Estimated by a model fitted to DFT

compound, theory, work of separation [J/m²]
fcc Cu(111)/L12 Ni₃Si(100), estimated r2SCAN+rVV10, 4.12
P-3m1 HfS2(0001) on R-3m RbSmO2(10-11), estimated r2SCAN+rVV10, 0.41